ML estimates for possibly hypothetical materials (not first-principles results)

1. melt-quenched amorphous Si–Mg–Sc–O (16.4 at.% Si, 16 at.% Mg, 7.6 at.% Sc and 60.1 at.% O): an ML model of a learned potential density 2.87 g/cm³
2. amorphous La44Ge31Y25 oxynitride with 37% N: an ML model of a learned potential density 5.38 g/cm³
3. melt-quenched amorphous Si–Al–O–N (22.3 at.% Si, 14.3 at.% Al, 58.4 at.% O and 5.1 at.% N): an ML model of a learned potential density 2.49 g/cm³
4. melt-quenched amorphous Si–Ba–La–O (19.5 at.% Si, 10.7 at.% Ba, 8 at.% La and 61.8 at.% O): an ML model of a learned potential density 4.16 g/cm³
5. melt-quenched amorphous Si–Al–O–N (35 at.% Si, 2.6 at.% Al, 39.3 at.% O and 23.1 at.% N): an ML model of a learned potential density 2.62 g/cm³
6. melt-quenched amorphous GeSb (atomic ratio Ge:Sb = 89:11): an ML model of a learned potential density 5.03 g/cm³
7. melt-quenched amorphous GeSbTe (atomic ratio Ge:Sb:Te = 29:4:67): an ML model of a learned potential density 5.43 g/cm³
8. amorphous Sr48Al31Si21 oxide: an ML model of a learned potential density 3.62 g/cm³
9. melt-quenched amorphous AsTe (atomic ratio As:Te = 43:57): an ML model of a learned potential density 5.42 g/cm³
10. amorphous Mg35Si29Al26Ta10 oxide: an ML model of a learned potential density 3.41 g/cm³
11. amorphous Sb16Ga18Te51S15: an ML model of a learned potential density 5.29 g/cm³
12. melt-quenched amorphous Si–Sr–Ta–O (29.1 at.% Si, 4.5 at.% Sr, 1 at.% Ta and 65.3 at.% O): an ML model of a learned potential density 2.67 g/cm³
13. melt-quenched amorphous GeAsSe (atomic ratio Ge:As:Se = 30:18:52): an ML model of a learned potential density 4.35 g/cm³
14. melt-quenched amorphous Si–Nb–Al–La–O (19 at.% Si, 8.5 at.% Nb, 2.6 at.% Al, 2.6 at.% La and 67.2 at.% O): an ML model of a learned potential density 3.15 g/cm³
15. melt-quenched amorphous SiS (atomic ratio Si:S = 69:31): an ML model of a learned potential density 2.75 g/cm³
16. melt-quenched amorphous Ta–Si–O (17.9 at.% Ta, 12.4 at.% Si and 69.7 at.% O): an ML model of a learned potential density 4.88 g/cm³
17. melt-quenched amorphous GaSiSe (atomic ratio Ga:Si:Se = 14:9:77): an ML model of a learned potential density 4.01 g/cm³
18. amorphous Ge13Ga14Te73: an ML model of a learned potential density 5.35 g/cm³
19. melt-quenched amorphous Si–Al–Ti–O (16.4 at.% Si, 14.3 at.% Al, 5 at.% Ti and 64.3 at.% O): an ML model of a learned potential density 2.55 g/cm³
20. melt-quenched amorphous Si–Mg–Ti–O–N (23.4 at.% Si, 11.7 at.% Mg, 5.2 at.% Ti, 41.2 at.% O and 18.5 at.% N): an ML model of a learned potential density 2.83 g/cm³
21. melt-quenched amorphous Si–Sc–Ti–O–N (24 at.% Si, 10.5 at.% Sc, 1.8 at.% Ti, 56 at.% O and 7.6 at.% N): an ML model of a learned potential density 2.75 g/cm³
22. melt-quenched amorphous Si–Sc–O (20.1 at.% Si, 15.8 at.% Sc and 64 at.% O): an ML model of a learned potential density 2.84 g/cm³
23. melt-quenched amorphous Si–La–Sc–O–N (33.1 at.% Si, 2.7 at.% La, 2.3 at.% Sc, 38.4 at.% O and 23.5 at.% N): an ML model of a learned potential density 3.00 g/cm³
24. melt-quenched amorphous GaSbTe (atomic ratio Ga:Sb:Te = 8:20:72): an ML model of a learned potential density 5.88 g/cm³
25. melt-quenched amorphous AlAsSbTe (atomic ratio Al:As:Sb:Te = 11:14:29:46): an ML model of a learned potential density 5.57 g/cm³
26. melt-quenched amorphous Ti–Ge–O–N (19.3 at.% Ti, 15.1 at.% Ge, 59 at.% O and 6.6 at.% N): an ML model of a learned potential density 4.01 g/cm³
27. amorphous As43Si24Te30Se3: an ML model of a learned potential density 4.38 g/cm³
28. amorphous Sb50Y38Mg12 oxide: an ML model of a learned potential density 4.74 g/cm³
29. melt-quenched amorphous Si–Y–Ti–O–N (21.2 at.% Si, 15 at.% Y, 2.3 at.% Ti, 45.5 at.% O and 16 at.% N): an ML model of a learned potential density 3.79 g/cm³
30. melt-quenched amorphous Al–Y–Si–O (23.6 at.% Al, 8.9 at.% Y, 6.2 at.% Si and 61.2 at.% O): an ML model of a learned potential density 3.41 g/cm³
31. melt-quenched amorphous Y–Ge–Nb–Al–O (15.1 at.% Y, 8.8 at.% Ge, 7.7 at.% Nb, 3.5 at.% Al and 64.9 at.% O): an ML model of a learned potential density 4.75 g/cm³
32. amorphous As19Sb10Se71: an ML model of a learned potential density 4.50 g/cm³